Within ML-DFT-r2SCAN, Rh3 Si2 Zr1 (Imma) is found to have a Poisson coefficient of 0.292.

Within ML-r2SCAN+rVV10, Sb5 Zr1 (Cc) is found to have a Poisson coefficient of 0.261.

Fe2 Pd1 S4 (C2/m) was studied in ML-r2SCAN+rVV10, where its Poisson coefficient equals 0.310.

Within ML-DFT-r2SCAN, As2 Pd3 Sb1 Sc9 Y1 (Cmm2) is found to have a Poisson coefficient of 0.310.

Within ML-DFT-r2SCAN, Al2 Ca1 Cu4 Zn1 (P4/mmm) is found to have a Poisson coefficient of 0.320.

Hf3Ta4Pd9PtRh5 (P-1) was studied in ML-DFT-r2SCAN, where its Poisson coefficient equals 0.337.

Br1 F1 Sn1 (Pnma) was studied in ML-r2SCAN+rVV10, where its Poisson coefficient equals 0.254.

In4 La5 Sc1 (P4/mmm) was studied in ML-DFT-r2SCAN, where its Poisson coefficient equals 0.293.

Bi2 Ge1 Hf6 (P-62m) was studied in ML-DFT-r2SCAN, where its Poisson coefficient equals 0.307.

Within ML-DFT-r2SCAN, Dy1 Ir2 Ti2 (I4/mmm) is found to have a Poisson coefficient of 0.397.

Co13 Mn6 (R-3) was studied in ML-DFT-r2SCAN, where its Poisson coefficient equals 0.268.

ZrCu3Ru2 (C2/m) was studied in ML-DFT-r2SCAN, where its Poisson coefficient equals 0.356.

Within ML-r2SCAN+rVV10, Ge1 N2 S2 (C2/m) is found to have a Poisson coefficient of 0.239.

Within ML-DFT-r2SCAN, As4 Hf3 Ir2 Ni2 (Pm) is found to have a Poisson coefficient of 0.322.

TaCu2 (Fd-3m) was studied in ML-DFT-r2SCAN, where its Poisson coefficient equals 0.301.

Within ML-DFT-r2SCAN, Ag2 Co3 Nb1 (P4/mmm) is found to have a Poisson coefficient of 0.313.

Within ML-DFT-r2SCAN, Cu2 Ni2 Sc1 Y1 (P1) is found to have a Poisson coefficient of 0.354.

Within ML-DFT-r2SCAN, Ge3Cr3O (R-3m) is found to have a Poisson coefficient of 0.264.

Within ML-DFT-r2SCAN, Co4 Mn1 Mo3 V2 (Amm2) is found to have a Poisson coefficient of 0.290.

Within ML-DFT-r2SCAN, Ga4 Ni1 S3 (Cmmm) is found to have a Poisson coefficient of 0.258.

Within ML-DFT-r2SCAN, C5 Hf16 N3 (R-3m) is found to have a Poisson coefficient of 0.308.

Within ML-r2SCAN+rVV10, Hg1 In1 P1 Te1 (R3) is found to have a Poisson coefficient of 0.325.

Within ML-DFT-r2SCAN, Mo8 Ta3 V1 (Immm) is found to have a Poisson coefficient of 0.311.

Within ML-r2SCAN+U, Li10Ni7Co3O20 (C2/m) is found to have a Poisson coefficient of 0.243.